Task: estimate the ML-HSE06 result for monoclinic scandium manganese titanium antimonide ScMn2TiSb4 (P2/m, No. 10).
Answer: estimated band gap E_g 0.00 eV